The following values are all machine-learning estimates of the named functional's results, rather than calculations or measurements. Some random noise has been added.

With the estimated r2SCAN functional, the interfacial work of separation (both surfaces relaxed, impurity retained by the one that binds it more strongly) for fluorite-type SrF2(111) coated with Ni(001), with S at a coverage of 0.25 ML at the boundary (remark: not checked against measurements) works out to about 0.12 J/m².
Checked the estimated r2SCAN separation energy per unit area (after relaxation, impurity kept on the side that minimizes the energy) for the interface between Au(111) and rutile-type SnO2(110) containing a sheet density of 3.5e14 Mg atoms per cm² (remark: not checked against measurements) and got 1.15 J/m2.
With the estimated r2SCAN functional, the separation energy per unit area (after relaxation, impurity kept on the side that minimizes the energy) for an interface holding Al at an areal density of 12.0 nm^-2 between Nb(110) and Ta-ended Ta2B(001) (CuAl2 structure) (remark: not checked against measurements) works out to 3.6 J/m².
Q: What is the estimated r2SCAN+rVV10 impurity-modified work of separation for Hf-ended HfB2(0001) (aluminium diboride structure) covered first with a sheet density of 9.2e14 N atoms per cm² and then with La(111) (remark: this method has passed no lab check, and failed one on pairs that react)? A: 3.7 J/m².
As for the Pb(111)-on-B-ended ZrB2(0001) (aluminium diboride structure) interface carrying S at 1.14 monolayer coverage (remark: this method has passed no lab check, and failed one on pairs that react), the relaxed separation work with estimated r2SCAN+rVV10 comes out at about 1.0 J/m².
When SiC(11-20) (4H structure) coated with Ga(010), with 6.5 Mg atoms per square nanometre at the boundary (remark: this method failed its lab check) is treated with estimated r2SCAN+rVV10, the film-substrate work of separation (including relaxation, with the impurity remaining on the surface where it is more stable) is about 2.0 J/m2.
Note that the estimated r2SCAN relaxed work of separation (impurity left on the energetically preferred surface) for W(110) on rock salt-type ZrC(001) with 13.6 atoms of Zr per square nanometre trapped beneath the film (remark: not checked against measurements) is 2.5 J/m².
The estimated r2SCAN prediction for the separation energy per unit area (after relaxation, impurity kept on the side that minimizes the energy) of Ti-ended tetragonal perovskite-type PbTiO3(100) covered first with 6.1 atoms of N per square nanometre and then with Au(111) (remark: not checked against measurements) is 0.14 J/m2.
